Surrogate-model predictions

Fm-3m Cu(110) on Pnnm In4Se3(010) by ML-estimated r2SCAN+rVV10 (remark: this method failed a lab check: work of separation) -> ideal work of separation 1.12 J/m^2
Ta$_{2}$Se$_{3}$(10$\bar{1}$) [P2$_{1}$/m] deposited on Al(100) [Fm$\bar{3}$m] by ML-estimated r2SCAN+rVV10 -> ideal work of separation 0.66 J/m^2
Cs$_{2}$TeBr$_{6}$(100) [Fm$\bar{3}$m] deposited on YN(100) [Fm$\bar{3}$m] by ML-estimated r2SCAN+rVV10 -> ideal work of separation 0.17 J/m^2
LiPb(11$\bar{2}$0) [R$\bar{3}$m] deposited on MoO$_{2}$(101) [P4$_{2}$/mnm] by ML-estimated r2SCAN+rVV10 -> ideal work of separation 1.87 J/m^2
V$_{5}$Si$_{3}$(100) [I4/mcm] deposited on Co(100) [Fm$\bar{3}$m] by ML-estimated r2SCAN+rVV10 -> ideal work of separation 4.62 J/m^2
TaN(11$\bar{2}$0) [P$\bar{6}$2m] deposited on WC(10$\bar{1}$0) [P$\bar{6}$m2] by ML-estimated r2SCAN+rVV10 -> ideal work of separation 2.42 J/m^2
Pd$_{7}$Se$_{2}$(001) [P2$_{1}$/c] deposited on Cu$_{2}$SnTe$_{3}$(101) [Imm2] by ML-estimated r2SCAN+rVV10 -> ideal work of separation 1.57 J/m^2
HgIn(01$\bar{1}$2) [R$\bar{3}$m] deposited on LaOS(201) [Cmce] by ML-estimated r2SCAN+rVV10 (remark: this method failed a lab check: work of separation) -> ideal work of separation 0.68 J/m^2
ScNi$_{2}$(111) [Fd$\bar{3}$m] deposited on Au(100) [Fm$\bar{3}$m] by ML-estimated r2SCAN+rVV10 -> ideal work of separation 3.5 J/m^2
HfO$_{2}$(10$\bar{1}$) [P2$_{1}$/c] deposited on CaMg$_{2}$N$_{2}$(10$\bar{1}$1) [P$\bar{3}$m1] by ML-estimated r2SCAN+rVV10 -> ideal work of separation 1.7 J/m^2
BiSe$_{2}$(10$\bar{1}$) [C2/m] deposited on Rb$_{2}$PtS$_{2}$(011) [Immm] by ML-estimated r2SCAN+rVV10 -> ideal work of separation 0.61 J/m^2
Tm(10$\bar{1}$0) [P6$_{3}$/mmc] deposited on GdAlO$_{3}$(001) [Pnma] by ML-estimated r2SCAN+rVV10 (remark: this method failed a lab check: work of separation) -> ideal work of separation 2.4 J/m^2
SeO$_{2}$(100) [P4$_{2}$/mbc] deposited on AlPO$_{4}$(0001) [P3$_{1}$21] by ML-estimated r2SCAN+rVV10 -> ideal work of separation 1.09 J/m^2
ZnAl$_{2}$Te$_{4}$(100) [I$\bar{4}$] deposited on CuAlTe$_{2}$(001) [I$\bar{4}$2d] by ML-estimated r2SCAN+rVV10 -> ideal work of separation 1.43 J/m^2
Au(111) [Fm$\bar{3}$m] deposited on VH$_{2}$(110) [Fm$\bar{3}$m] by ML-estimated r2SCAN+rVV10 -> ideal work of separation 2.19 J/m^2
VN(100) [Fm$\bar{3}$m] deposited on BaB$_{2}$Se$_{6}$(001) [Cmce] by ML-estimated r2SCAN+rVV10 (remark: this method failed a lab check: work of separation) -> ideal work of separation 0.55 J/m^2
PdGe(011) [Pnma] deposited on NaBr(110) [Fm$\bar{3}$m] by ML-estimated r2SCAN+rVV10 (remark: this method failed a lab check: work of separation) -> ideal work of separation 0.37 J/m^2
CuAu(101) on Ta2C(0001) (anti-CdI2 structure) by ML-estimated r2SCAN+rVV10 (remark: this method has passed no lab check, and failed one on pairs that react) -> ideal work of separation 4.09 J/m^2
Y$_{2}$C(10$\bar{1}$4) [R$\bar{3}$m] deposited on LaAlO$_{3}$(01$\bar{1}$2) [R$\bar{3}$c] by ML-estimated r2SCAN+rVV10 (remark: this method failed a lab check: work of separation) -> ideal work of separation 1.52 J/m^2
TiSi(110) [Pnma] deposited on AgInTe$_{2}$(110) [I$\bar{4}$2d] by ML-estimated r2SCAN+rVV10 (remark: this method failed a lab check: work of separation) -> ideal work of separation 1.19 J/m^2
P63/mmc K3P(10-10) on P63/mmc Al5C3N(0001) by ML-estimated r2SCAN+rVV10 -> ideal work of separation 0.35 J/m^2
LiGa(100) [Fd$\bar{3}$m] deposited on CuCrO$_{2}$(1$\bar{1}$02) [R$\bar{3}$m] by ML-estimated r2SCAN+rVV10 (remark: this method failed a lab check: work of separation) -> ideal work of separation 1.29 J/m^2
Cr$_{5}$B$_{3}$(101) [I4/mcm] deposited on BiFeO$_{3}$(11$\bar{2}$0) [R3c] by ML-estimated r2SCAN+rVV10 (remark: this method failed a lab check: work of separation) -> ideal work of separation 3.49 J/m^2
P4/nmm BaHCl(001) on I4/mmm K2MgH4(001) by ML-estimated r2SCAN+rVV10 -> ideal work of separation 0.19 J/m^2